Predictions of a model fitted to DFT

According to ML-r²SCAN+rVV10, the Ag(111)–Na2O(111) interface (remark: this method failed a lab check) has a work of separation of 0.50 J/m². According to ML-r²SCAN+rVV10, Sn(100) on Hf-ended SrHfO3(101) (orthorhombic perovskite structure) (remark: this method failed a lab check) has a work of separation of 0.74 J/m². At the ML-r²SCAN+rVV10 level, the Rh(001)–K-terminated KMgF3(001) interface (remark: this method failed a lab check) shows a work of separation of 0.38 J/m². At the ML-r²SCAN+rVV10 level, Ni(111) on HfN(110) (rock salt structure) (remark: this method failed a lab check) shows a work of separation of 3.91 J/m². According to ML-r²SCAN+rVV10, the TiAl(101)–Mg-terminated MgB2(0001) interface (remark: this method failed a lab check) has a work of separation of 2.57 J/m². According to ML-r²SCAN+rVV10, CuAu(101) on CeO2(111) (fluorite structure) (remark: this method failed a lab check) has a work of separation of 1.03 J/m². According to ML-r²SCAN+rVV10, the Pb(001)–ε-TaN-structured TaN(11−20) interface (remark: this method failed a lab check) has a work of separation of 0.80 J/m². According to ML-r²SCAN+rVV10, the In(101)–W2C(111) interface (remark: this method failed a lab check) has a work of separation of 2.43 J/m². According to ML-r²SCAN+rVV10, the Cu(001)–MoB2(10−14) interface (remark: this method failed a lab check) has a work of separation of 3.32 J/m². According to ML-r²SCAN+rVV10, the W(110)–BaF2(111) interface (remark: this method failed a lab check) has a work of separation of 0.69 J/m². According to ML-r²SCAN+rVV10, the Au(111)–LaAlO3(11−20) interface (remark: this method failed a lab check) has a work of separation of 0.83 J/m². At the ML-r²SCAN+rVV10 level, Na(110) on OsO2(110) (rutile structure) (remark: this method failed a lab check) shows a work of separation of 2.24 J/m². According to ML-r²SCAN+rVV10, the Y(0001)–MgF2(110) interface (remark: this method failed a lab check) has a work of separation of 1.01 J/m². At the ML-r²SCAN+rVV10 level, the CuZn(110)–Sr2TiO4(001) interface (remark: this method failed a lab check) shows a work of separation of 0.91 J/m². According to ML-r²SCAN+rVV10, CoAl(110) on Ga2O3(100) (β-gallia structure) (remark: this method failed a lab check) has a work of separation of 0.96 J/m². According to ML-r²SCAN+rVV10, the Tl(0001)–ZrO2-terminated BaZrO3(001) interface (remark: this method failed a lab check) has a work of separation of 0.59 J/m².